Values estimated by a neural network for materials that may not exist:

* F-43m AlP(110) on P42/mnm GeO2(100): ML-r2SCAN+rVV10 with HSE06 band edges valence band discontinuity ΔE_v (positive if higher in the film) 2.64 eV
* Fd-3m Si (110) covered by F-43m YNiBi (110), lattice match 2: ML-r2SCAN+rVV10 with HSE06 band edges valence band discontinuity ΔE_v (positive if higher in the film) 0.46 eV
* P42/mnm ZnF2 (100) covered by R-3m Sr2NBr (10-14): ML-r2SCAN+rVV10 with HSE06 band edges valence band discontinuity ΔE_v (positive if higher in the film) 4.65 eV
* C2/m CaZnO2 (11-1) covered by P-3m1 La2O2S (01-11): ML-r2SCAN+rVV10 with HSE06 band edges valence band discontinuity ΔE_v (positive if higher in the film) 0.42 eV
* Pm-3m TlCl (110) covered by Fd-3m C (100): ML-r2SCAN+rVV10 with HSE06 band edges valence band discontinuity ΔE_v (positive if higher in the film) 0.09 eV
* P-3m1 La2O3 (0001) covered by Fm-3m AgCl (100), lattice match 2: ML-r2SCAN+rVV10 with HSE06 band edges valence band discontinuity ΔE_v (positive if higher in the film) 0.44 eV
* Fm-3m LiI (110) covered by I-42d AgGaS2 (101): ML-r2SCAN+rVV10 with HSE06 band edges valence band discontinuity ΔE_v (positive if higher in the film) 0.54 eV
* I-42d CuInTe2 (001) covered by Fm-3m Mg2Si (111), lattice match 2: ML-r2SCAN+rVV10 with HSE06 band edges valence band discontinuity ΔE_v (positive if higher in the film) -0.04 eV
* R-3m Bi2Te2S (0001) covered by P42/nmc Zn3P2 (001): ML-r2SCAN+rVV10 with HSE06 band edges valence band discontinuity ΔE_v (positive if higher in the film) 1.01 eV
* Fm-3m CeO2 (110) covered by I222 Ag2BaSnSe4 (100): ML-r2SCAN+rVV10 with HSE06 band edges valence band discontinuity ΔE_v (positive if higher in the film) 2.38 eV
* C2/m Ga2O3 (100) covered by Pa-3 PtP2 (100): ML-r2SCAN+rVV10 with HSE06 band edges valence band discontinuity ΔE_v (positive if higher in the film) 2.51 eV
* P63/mmc InSe (0001) covered by Fm-3m Na2O (111): ML-r2SCAN+rVV10 with HSE06 band edges valence band discontinuity ΔE_v (positive if higher in the film) 0.61 eV
* R32 Ga7Te10(01-12) on P-4m2 InGaAs2(112) [zincblende (110)]: ML-r2SCAN+rVV10 with HSE06 band edges valence band discontinuity ΔE_v (positive if higher in the film) -0.25 eV
* I41/amd TiO2 (101) covered by Fm-3m PbSe (100): ML-r2SCAN+rVV10 with HSE06 band edges valence band discontinuity ΔE_v (positive if higher in the film) 3.46 eV
* Pna21 CdP2 (010) covered by Fm-3m SrS (100): ML-r2SCAN+rVV10 with HSE06 band edges valence band discontinuity ΔE_v (positive if higher in the film) -1.43 eV
* Pm-3m BaSnO3 (110) covered by P63/mmc Li3As (0001), lattice match 2: ML-r2SCAN+rVV10 with HSE06 band edges valence band discontinuity ΔE_v (positive if higher in the film) 2.93 eV
* R-3m SnSb2Te4 (0001) covered by Pmc21 ScAlN2 (010) [wurtzite (10-10)]: ML-r2SCAN+rVV10 with HSE06 band edges valence band discontinuity ΔE_v (positive if higher in the film) -0.87 eV
* Cc BiScO3(010) on Pcca BiGaO3(010): ML-r2SCAN+rVV10 with HSE06 band edges valence band discontinuity ΔE_v (positive if higher in the film) -0.71 eV
* P-4m2 InGaP2 (112) [zincblende (110)] covered by P-4m2 InGaSb2 (100) [zincblende (110)]: ML-r2SCAN+rVV10 with HSE06 band edges valence band discontinuity ΔE_v (positive if higher in the film) 0.72 eV
* F-43m GaAs (111)A covered by C2/m As2Te3 (001), lattice match 4: ML-r2SCAN+rVV10 with HSE06 band edges valence band discontinuity ΔE_v (positive if higher in the film) -0.05 eV
* R-3m Ge4As2Te7(0001) on Fd-3m Si(110): ML-r2SCAN+rVV10 with HSE06 band edges valence band discontinuity ΔE_v (positive if higher in the film) 0.62 eV
* P213 OsSi (100) covered by Fm-3m Li3Sb (110): ML-r2SCAN+rVV10 with HSE06 band edges valence band discontinuity ΔE_v (positive if higher in the film) -0.11 eV
* Fd-3m MgAl2O4 (100) covered by Fd-3m Ge (100), lattice match 2: ML-r2SCAN+rVV10 with HSE06 band edges valence band discontinuity ΔE_v (positive if higher in the film) 4.29 eV
* I4/mmm Sr4P2O(001) on I-42m Zr3GeO8(101): ML-r2SCAN+rVV10 with HSE06 band edges valence band discontinuity ΔE_v (positive if higher in the film) 3.32 eV
* P42/mnm MnF2 (100) covered by P63mc AlN (11-20): ML-r2SCAN+rVV10 with HSE06 band edges valence band discontinuity ΔE_v (positive if higher in the film) -0.49 eV
* R-3c Ga2O3(01-12) on Ima2 Ca2Al2O5(010): ML-r2SCAN+rVV10 with HSE06 band edges valence band discontinuity ΔE_v (positive if higher in the film) -0.97 eV
* P4/nmm LaCuOS(001) on Pnnm FeAs2(101): ML-r2SCAN+rVV10 with HSE06 band edges valence band discontinuity ΔE_v (positive if higher in the film) -0.18 eV
* R-3m Sr2NI (11-20) covered by Immm LiC (011), lattice match 2: ML-r2SCAN+rVV10 with HSE06 band edges valence band discontinuity ΔE_v (positive if higher in the film) -2.40 eV
* P2/c Lu2WO6 (101) covered by Pm-3m Ca3SnO (110), lattice match 2: ML-r2SCAN+rVV10 with HSE06 band edges valence band discontinuity ΔE_v (positive if higher in the film) 4.83 eV
* P31c Si3N4 (10-10) covered by Fm-3m BaTe (100): ML-r2SCAN+rVV10 with HSE06 band edges valence band discontinuity ΔE_v (positive if higher in the film) 1.53 eV
* Fd-3m C (100) covered by R-3m Ba3Nb2O8 (0001): ML-r2SCAN+rVV10 with HSE06 band edges valence band discontinuity ΔE_v (positive if higher in the film) 0.36 eV
* Fm-3m SnTe (100) covered by Cmce Bi2TeO6 (010): ML-r2SCAN+rVV10 with HSE06 band edges valence band discontinuity ΔE_v (positive if higher in the film) -2.93 eV